Rough figures, taken from calculations and perturbed at random

silicon-I, antimony–vacancy pair (E center)
functional: approximate HSE06
remark: the host may rearrange around v_Si(-2)
Eb (> 0 is attractive) for Sb_{Si}⁺ + V_{Si}²⁻ + e⁻ -> (Sb_{Si}-V_{Si})²⁻: 1.99 eV

wurtzite gallium nitride (P63mc), complex of a substitutional manganese impurity at the gallium site and a substitutional oxygen impurity at the nitrogen site
functional: approximate HSE06
Eb (> 0 is attractive) for neutral defects: 2.89 eV